Estimated by a model fitted to DFT

| Formula | Space group | Case | Theory | Remark | Result |
|---|---|---|---|---|---|
| HfO4Si | I4_1/amd | defect pair of a Zn-on-Si substitution and a Ti-on-Si substitution | ML-estimated HSE06 | - | complex binding energy ((Ti(Si)-Zn(Si))[3-] formed from Ti(Si)[-] + Zn(Si)[2-], > 0 is attractive) -0.63 eV |
| hexagonal La2O3 | P-3m1 | C on La's site next to Mg on La's site | ML-HSE06 | - | complex binding energy ((C(La)-Mg(La))[0] formed from C(La)[+] + Mg(La)[-], > 0 is attractive) 0.58 eV |
| HfZrO4 | Pc | Ba on Hf's site next to Sr on Hf's site, an ordered alloy | estimated HSE06 | shallow levels aren't counted | charge-state transition level (2-/4-) referenced to the VBM 1.93 eV |
| 3C-CSi | - | Vac(Si)-mediated N(Si) diffusion, neutral | surrogate r²SCAN | - | migration barrier 5.66 eV |
| β-N4Si3 | - | defect pair of Fe in an interstitial position and a N vacancy defect | estimated HSE06 | - | complex binding energy ((Vac(N)-Fe(i))[-] formed from Vac(N)[-] + Fe(i)[0], > 0 is attractive) 2.57 eV |
| rutile TiO2 | P42/mnm | La on Ti's site next to Sr on Ti's site | estimated HSE06 | - | complex binding energy ((La(Ti)-Sr(Ti))[-] formed from La(Ti)[-] + Sr(Ti)[0], > 0 is attractive) 0.26 eV |
| InGaZnO4 | P2/m | As migration by the interstitial mechanism, ordered crystalline, charge +1 | ML-r²SCAN | - | migration barrier 0.97 eV |
| wurtzite GaN | - | defect pair of a S-on-N substitution and an I-on-N substitution | estimated HSE06 | - | complex binding energy (neutral pair from neutral constituents, > 0 is attractive) -0.02 eV |
| bixbyite In2O3 | - | defect pair of a Mg-on-In substitution and a Be-on-In substitution | ML-predicted HSE06 | shallow levels aren't counted | donor ionization energy (+/0) 1.76 eV |
| monoclinic HfO2 | P21/c | Lu on Hf's site next to interstitial N | ML-HSE06 | shallow levels aren't counted | charge-state transition level (2-/4-) under the CBM 1.77 eV |
| theta-Al2O3 | - | defect pair of a Hf-on-Al substitution and a Ba-on-Al substitution | ML-estimated HSE06 | - | complex binding energy ((Ba(Al)-Hf(Al))[0] formed from Ba(Al)[-] + Hf(Al)[+], > 0 is attractive) 0.71 eV |
| diamond cubic Si | Fd-3m | P on Si's site next to interstitial Ni | ML-predicted HSE06 | - | complex binding energy ((P(Si)-Ni(i))[+] formed from P(Si)[+] + Ni(i)[0], > 0 is attractive) -0.08 eV |